The numbers that follow are not calculations or measurements: all are machine-learned estimates of what the specified method would give. Some random noise has been added.

Estimated best-site segregation energy (interface minus semiconductor interior) for substitutional Zn where ZrGe2 meets Ge(110) (remark: an idealized interface) (surrogate r2SCAN): -0.7 eV.
For an extra C atom between lattice sites in the interfacial region of Pd2Ge/Si(111) (remark: an idealized interface), we find the surrogate r2SCAN interface segregation energy (lowest-energy interface site minus semiconductor bulk site) to be -0.9 eV.
Property: interfacial dopant segregation energy; system: an interstitial S atom at the buried interface of Mg2La-covered Si(111) (remark: an idealized interface); surrogate r2SCAN value: -3.1 eV.
What does surrogate r2SCAN give for the dopant segregation energy (best interface site relative to the semiconductor interior, negative if the interface is preferred) of an extra Na atom between lattice sites at the buried interface of Mo3Si-covered Si(111) (remark: an idealized interface)? -0.2 eV.
Result for an extra Cu atom between lattice sites at an interface site in the PtGe/Si(111) stack (remark: an idealized interface), surrogate r2SCAN level, bulk-to-interface segregation energy: about -1.5 eV.
Q: What is the surrogate r2SCAN best-site segregation energy for interstitial C sitting between the TiAl3 film and the Ge(111) surface (remark: an idealized interface)? A: about -2.9 eV.
Within the surrogate r2SCAN approximation, the interfacial segregation energy for Se on a host lattice site at the interface that Si(001) forms with amorphous TiO2 (remark: an idealized interface; a learned potential made the glass) takes the value -1.21 eV.
The entry for Bi on a host lattice site at the buried interface of Os-covered Si(110) (remark: an idealized interface) records the surrogate r2SCAN solute segregation energy (energy with the dopant at its preferred interface site less that with it in the semiconductor) as about -1.1 eV.
For a substitutional Te atom at the plane of contact between VH2 and Si(001) (remark: an idealized interface), we find the surrogate r2SCAN segregation energy (negative when the best interface site is more stable than a site inside the semiconductor) to be about -1.75 eV.
The surrogate r2SCAN result for the segregation energy per atom (most stable interface position minus a position inside the semiconductor) of one Au atom in an interstitial position at the buried interface of amorphous HfTiO4-covered Si(001) (remark: an idealized interface; a learned potential made the glass) is -1.0 eV.
Q: What is the surrogate r2SCAN segregation energy (dopant energy at the best interface site minus that inside the semiconductor) for one S atom in an interstitial position placed at the Ca-on-SiGe(110) interface (remark: an idealized interface)? A: about -5.1 eV.
Here the dopant segregation energy for O at an interstitial site at the amorphous Ga0.7La0.3O1.5/Si(001) interface (remark: an idealized interface; a learned potential made the glass) is given by surrogate r2SCAN as about -0.84 eV.
System: B on the Si sublattice located at the Si(111)/V3Ge boundary (remark: an idealized interface); functional: surrogate r2SCAN; segregation energy per atom (most stable interface position minus a position inside the semiconductor): -1.46 eV.
At the surrogate r2SCAN level, the segregation energy (negative when the best interface site is more stable than a site inside the semiconductor) for the Cr_i defect at the Si(111) face beneath a layer of BeAu (remark: an idealized interface) is -1.74 eV.
Surrogate r2SCAN | an interstitial S atom located at the Ge(001)/Ti5Si3 boundary (remark: an idealized interface) | bulk-to-interface transfer energy (dopant energy at the best interface site minus that in the semiconductor) | -2.0 eV
For reference, the surrogate r2SCAN segregation energy per atom (most stable interface position minus a position inside the semiconductor) for the S_i defect at the Pb (fcc)/Si(110) interface (remark: an idealized interface) is about -3.2 eV.
With the surrogate r2SCAN functional, the dopant segregation energy (positive if the dopant prefers the semiconductor interior to every interface site) for a substitutional P atom at an interface site in the Y5Ge3/Si(001) stack (remark: an idealized interface) works out to -1.11 eV.
